ML estimates for possibly hypothetical materials:

| Crystal | Symmetry | Functional | Reflectance dip wavelength [nm] |
|---|---|---|---|
| Ta5Nb5Rh2 | C2/m | ML-r²SCAN | 432 |
| Nb2Co2Sc | P4/mbm | ML-r²SCAN | 518 |
| Ce6C2AsSe3 | C2/m, No. 12 | ML-r²SCAN | 523 |
| Li(O2)4 | R-3m, No. 166 | ML-r2SCAN+rVV10 | 630 |